Approximate values: calculated results with some random noise added.

For the complex binding energy for K_Sn^-1 + Na_Sn^-1 -> (K_Sn-Na_Sn)^-2 (energy cost of separating the pair) for a Na–K defect pair (NaSn–KSn) in α-tin(II) oxide (P4/nmm), the approximate HSE06 value is about -0.07 eV.
Based on approximate HSE06, the complex binding energy for EF at the VBM (energy cost of separating the pair) for an As–Al defect pair (AsSi–AlSi) in diamond cubic elemental silicon is estimated at about 0.8 eV.
The approximate HSE06 data give the complex binding energy for Al_Si^-1 + P_Si^+1 -> (Al_Si-P_Si)^0 (energy cost of separating the pair) for a P–Al defect pair (PSi–AlSi) in 3C-carborundum as 0.48 eV.
Q: What is the approximate r2SCAN complex binding energy for Ca_Al^-1 + Ge_Al^-1 -> (Ca_Al-Ge_Al)^-2 (energy cost of separating the pair) for a Ge–Ca defect pair (GeAl–CaAl) in wurtzite aluminium nitride (P63mc)? A: about -0.01 eV.
Approximate HSE06 predicts the complex binding energy for EF at midgap (energy cost of separating the pair) for a Ga–Ga defect pair (GaAl–GaAl) in wurtzite aluminium nitride to be 0.3 eV.
System: a N–Mg defect pair (NO–MgAl) in θ-aluminum(III) oxide; functional: approximate PBE0; complex binding energy for Mg_Al^-1 + N_O^+2 -> (Mg_Al-N_O)^+1 (energy cost of separating the pair): about 1.4 eV.
As for Ca on Zr's site next to Hf on Zr's site in monoclinic ZrO2 (P21/c), the complex binding energy for Ca_Zr^-2 + Hf_Zr^0 -> (Ca_Zr-Hf_Zr)^-2 (energy cost of separating the pair) with approximate PBE0 comes out at about 0.34 eV.
In this work, the complex binding energy for In_Si^-1 + Si_i^+1 -> (In_Si-Si_i)^0 (energy cost of separating the pair) for a Si–In defect pair (Si_i–In_Si) in c-elemental silicon at the approximate HSE06 level is 0.6 eV.
The complex binding energy for C_O^-1 + Ca_Hf^-2 -> (C_O-Ca_Hf)^-3 (energy cost of separating the pair) for a Ca–C defect pair (CaHf–CO) in monoclinic hafnium(IV) oxide (P21/c), according to approximate PBE0, is about -0.39 eV.
